crystal, symmetry, case, method, valence band maximum below the vacuum level [eV]
monoclinic Li4Mg2Cd7O11, "C2, no. 5", "(201) surface plane, from the bulk band edges", ML-DFT-HSE06, 5.84
orthorhombic ZnScCrS4, "Imma, no. 74", "(110) surface plane, from the bulk band edges", ML-DFT-HSE06, 6.40
tetragonal HfAl2Te4, "I-42m, no. 121", "(103) surface plane, from the bulk band edges", ML-DFT-HSE06, 4.88
tetragonal cadmium orthosilicate, "I-42d, no. 122", "(110) surface plane, from the bulk band edges", ML-DFT-r2SCAN, 7.70
Sr3Ge2O7, P21/c, "(10-1) surface, from the bulk band edges", ML-DFT-r2SCAN, 6.40
CsRbGd2O4, Fdd2, "(110) surface, from the bulk band edges", ML-DFT-HSE06, 3.92
monoclinic Ti6K6CuN8O4, "P2_1/c, no. 14", "(10-2) surface plane, from the bulk band edges", ML-r2SCAN+rVV10, 2.81
Hg2SnS2I2, P21/c, "(100) surface, from the bulk band edges", ML-DFT-HSE06, 6.05